Approximate values from a learned model

[ML-r²SCAN+rVV10 with HSE06 band edges] Ce(001) on a rutile-type TiO2(101) substrate: barrier height ΦBn = 0.31 eV